These calculated values have been blurred a little, so none is exact.

The entry for a C–vacancy defect pair (C_Ga–V_Ga) in wurtzite gallium nitride (P6₃mc) records the approximate DFT-HSE06 transition level below conduction band (0/-1) as 1.11 eV.
The transition level below conduction band (+2/+1) that approximate DFT-HSE06 assigns to a N–Y defect pair (N_O–Y_Hf) in HZO (Pc, compositionally ordered alloy) (remark: N_O–Y_Hf(+1) is lower with its parts further apart) is about 3.52 eV.
Note that the approximate DFT-HSE06 transition level below conduction band (+1/0) for a Fe–In defect pair (Fe_Ga–In_Ga) in monoclinic gallium oxide is 3.50 eV.
The transition level below conduction band (+2/+1) obtained with approximate DFT-HSE06 for a Sc–Be defect pair (Sc_Ga–Beᵢ) in wurtzite gallium nitride (P6₃mc) (remark: at or just beyond a band edge in HSE06) is about -0.5 eV.
Turning to a F–vacancy defect pair (F_O–V_O) in HZO (Pc, compositionally ordered alloy), the approximate DFT-HSE06 transition level below conduction band (+1/0) amounts to 0.8 eV.
The short answer is that the approximate DFT-HSE06 transition level below conduction band (+3/+1) for a vacancy of O next to interstitial H in MgO (Fm-3m) (remark: the atom fills the vacancy) is 5.85 eV.
Estimated transition level below conduction band (+1/0) for a Cl–H defect pair (Cl_Se–Hᵢ) in 2H-tungsten diselenide (P6₃/mmc) (approximate DFT-HSE06): about 1.11 eV.
Property: transition level below conduction band (-1/-2); system: Ag on Cd's site next to As on Te's site in zinc-blende CdTe (F-43m); approximate DFT-HSE06 value: 0.5 eV.
The value we adopt for the approximate DFT-HSE06 transition level below conduction band (0/-1) of an Al–Hf defect pair (Al_Zr–Hf_Zr) in monoclinic zirconia (P2₁/c) is about 4.75 eV.
Property: transition level below conduction band (+1/0); system: an As–Sn defect pair (As_Ga–Sn_Ga) in zincblende gallium arsenide; approximate DFT-HSE06 value: 0.1 eV.
This section concerns Sn on Ga's site next to interstitial N in wurtzite GaN (P63mc), whose transition level below conduction band (+2/+1) in approximate DFT-HSE06 is 1.84 eV.
Approximate DFT-HSE06 puts the transition level below conduction band (+1/0) for an As–As defect pair (As_N–As_N) in wurtzite gallium nitride at 2.2 eV.
The transition level below conduction band (0/-1) for a F–vacancy defect pair (F_O–V_La) in rhombohedral perovskite lanthanum aluminate, according to approximate DFT-HSE06, is 4.46 eV.
Question: For a Ge–S defect pair (Ge_Si–S_C) in 4H-silicon carbide (P6₃mc), what is the transition level below conduction band (+2/+1) in approximate DFT-HSE06? Answer: 0.3 eV.
With approximate DFT-HSE06, the transition level below conduction band (+1/0) for a Be–Mg defect pair (Be_Al–Mg_Al) in wurtzite aluminum nitride is 5.88 eV.
Turning to a Mg–Y defect pair (Mg_Ti–Y_Ti) in anatase (titanium dioxide) (remark: the host may rearrange around Mg_Ti–Y_Ti(+1); a lower state of Mg_Ti–Y_Ti(+1) may be missing; the host may rearrange around Mg_Ti–Y_Ti(0)), the approximate DFT-HSE06 transition level below conduction band (+1/0) amounts to about 3.02 eV.
